ML estimates (not calculations):

crystal, symmetry, case, theory, IP [eV]
Ag2AuGa4In2Li3O12, "Cmcm, #63", (001) surface plane, ML-DFT-r2SCAN, 3.63